Estimates for ideal, clean interfaces

{"compound": "Pb(111) on Al-ended LiAlO2(101) (γ-LiAlO2 structure)", "method": "ML-estimated r²SCAN+rVV10", "remark": "this method failed a lab check: a work of adhesion's change between two substrates", "reversible work per unit area to separate the interface into two free surfaces [J/m²]": 0.59}
{"compound": "Ni2Si(210) (Co2Si type)–Mg(0001) interface", "method": "ML-estimated r²SCAN+rVV10", "remark": "this method has passed no lab check, and failed one on pairs that react", "reversible work per unit area to separate the interface into two free surfaces [J/m²]": 2.38}